crystal	symmetry	system	functional	defect formation enthalpy ΔHf [eV]
Zn2GeSe4	I-4	neutral Se vacancy, Se-rich	ML-r2SCAN+rVV10	2.19
Sr2NiBON	No. 129	neutral O vacancy defect, O-rich	ML-r2SCAN	6.17
Ca3HfBi5	No. 193	neutral Hf vacancy defect, Hf-rich	ML-r2SCAN+rVV10	1.90
Ti6As2O	C2/m	neutral As vacancy, As-rich	ML-r2SCAN	4.25
LiHf2Sb3	No. 164	neutral Sb vacancy defect, Sb-rich	ML-PBEsol	2.30
SrLa2Y	No. 166	neutral Sr vacancy defect, Sr-rich	ML-r2SCAN	1.25
NbGe8O7	Cmmm	neutral Nb vacancy, Nb-rich	ML-r2SCAN	3.68
ScTiMo4	No. 216	neutral Ti vacancy defect, Ti-rich	ML-r2SCAN	3.88